# Properties predicted by machine learning for known or invented materials

1. Ca(NO3)2·2H2O in P21/c: ML-r2SCAN and r2SCAN+rVV10 static dielectric constant 5.29
2. CaLa2O4 in Cmcm, orthorhombic: ML-r2SCAN static dielectric constant 31.3
3. Ta7SbH8O24 in P21: ML-B3LYP static dielectric constant 20.3
4. Cs2ZrF6 in Fm-3m: ML-r2SCAN and r2SCAN+rVV10 static dielectric constant 6.09
5. KBrO2F2 in Pca21, orthorhombic: ML-r2SCAN static dielectric constant 5.13
6. RbYPo2 in P2/m: ML-r2SCAN and r2SCAN+rVV10 static dielectric constant 12.4
7. CoMnP2O7 in P1, triclinic: ML-r2SCAN+U and HSE06 static dielectric constant 9.5
8. Li2Al2O(PO4)2 in P-1: ML-r2SCAN static dielectric constant 5.74
9. SrMnTiO4 in Pnma, orthorhombic: ML-r2SCAN+U and HSE06 static dielectric constant 14.2
10. AgNiGaF6 in P-31c, trigonal: ML-r2SCAN+U and HSE06 static dielectric constant 5.55
11. Cs9Sn13OsAu3 in Pmmn, orthorhombic: ML-r2SCAN static dielectric constant 12.9
12. Pb3SCl3Br in P21/m, monoclinic: ML-r2SCAN and r2SCAN+rVV10 static dielectric constant 30.0
13. PZT 25/75 (Pb4ZrTi3O12) in I4mm, tetragonal: ML-r2SCANh static dielectric constant 72
14. Hg3Li3Lu4O9 in R3m: ML-HSE06 static dielectric constant 13.9
15. Cd2HgSe3 in Cc, monoclinic: ML-HSEsol static dielectric constant 12.8
16. C14H8CuF4N4O4 in P-1, triclinic: ML-r2SCAN+rVV10 and HSE06 static dielectric constant 3.86